The following values are all machine-learning estimates of the named functional's results, rather than calculations or measurements. Some random noise has been added.

According to ML-predicted r2SCAN+rVV10, the work of adhesion (energy per area to part the interface into relaxed surfaces, leaving the impurity where the energy is lower) for Cr(110) on NbO(110) (niobium monoxide structure) with 4.0 Al atoms per square nanometre where the two meet (remark: this method has passed no lab check, and failed one on pairs that react) equals about 3.14 J/m².
The segregation energy (dopant energy at the best interface site minus that inside the semiconductor) obtained with ML-predicted r2SCAN for an extra B atom between lattice sites at the plane of contact between Ti5Ge3 and SiGe(110) (remark: an idealized interface) is -2.87 eV.
For the best-site segregation energy of the Na_i defect at the interface of Ge(110) with an overlayer of Ca2In (remark: an idealized interface), ML-predicted r2SCAN yields about -0.61 eV.
For Nb substituting for Ge and Mn substituting for Si on neighbouring sites in SiGe (F-43m), the ML-predicted HSE06 association energy (energy released on pairing, with all species neutral) is 2.6 eV.
The value we adopt for the ML-predicted HSE06 defect-pair binding energy (all species neutral, positive for attraction) of the F_Te substitutional defect as a nearest neighbour of B on the Zn sublattice in zinc-blende ZnTe is 1.30 eV.
Here the binding energy (separated minus paired, all defects neutral) for the Ca_Zr substitutional defect in the first coordination shell of a single Zr interstitial in zircon, ZrSiO4 is given by ML-predicted HSE06 as about 8.0 eV.
Density functional theory with ML-predicted r2SCAN puts the segregation energy for As occupying one Si site at the interface that Si(110) forms with Hf (remark: an idealized interface) at about -1.2 eV.
Q: What is the ML-predicted HSE06 pair binding energy (energy of the isolated neutral defects minus that of the neutral pair) for an adsorbed Mn atom as a nearest neighbour of the Ti-on-Mo substitution in monolayer MoS2? A: 2.0 eV.
[ML-predicted r2SCAN+rVV10] The work of separation (relaxed, with the impurity staying on whichever surface gives the lower energy) for Cu(111) on HfO2(-111) (baddeleyite structure) with 0.25 ML of H between them (remark: this method failed a lab check: a work of adhesion's change between two substrates) is 1.05 J/m2.
